Within ML-DFT-r2SCAN, NiHfO3 [Pnma] is found to have a ν of the strongest IR band of 342 cm-1.